Formula; Space group; Theory; K0 [GPa]
SrPt₂ZnPd; I4̄m2; ML-r²SCAN; 115
Mg₃AlGa₈Cu₄Pd₁₆; Cmc2₁; ML-r²SCAN; 151
Na₃MoTa₂O₉; C2/m; ML-r2SCAN+U; 180
KBiGeS₄; P2₁/c; ML-r2SCAN+rVV10; 25.6
Ta3RhPt2; P4/mmm; ML-r²SCAN; 265
ordered Sr₀.₂₅Ca₁.₇₅NiAs₂Au₄; P4/mmm; ML-r²SCAN; 87
La₂YLuCd₂Se₈; P4̄m2; ML-r2SCAN+rVV10; 61
LiY₃V₂Ge₇; P3m1; ML-r²SCAN; 86
Pb3Si; P63/mmc; ML-r2SCAN+rVV10; 45.8
Nd₂CuS₄; P2₁; ML-r²SCAN; 71
AsOBr; P1̄; ML-r2SCAN+U+rVV10; 15.4
Pt2AuSb3; P-4m2; ML-r²SCAN; 120
Ca₆Sc₆Mn₄P₂S₁₅; I4/mmm; ML-r²SCAN; 73
MnAlF₅; C2/c; ML-r²SCAN; 95
HfNbV6Bi8; Fm-3m; ML-r²SCAN; 73
HfMoAuNiSi₂; P2₁; ML-r2SCAN+rVV10; 200
YVO₃; R3̄; ML-r2SCAN+U; 170
SrMgInTl; Pmmm; ML-r²SCAN; 35.6
ordered CaIn₀.₅Ga₀.₅S₂; P3̄m1; ML-r²SCAN; 48.5
Ti3Zn3(TeO6)(PO4)2; P321; ML-r²SCAN; 92
YMnFeSi2; I-4m2; ML-r²SCAN; 116
AlCuNi₉Ge₃; P4mm; ML-r²SCAN; 196
ZrSc2Cu3Ge3; Pnma; ML-r²SCAN; 124
ordered YbSb₀.₇₅As₀.₂₅; Fm3̄m; ML-r²SCAN; 54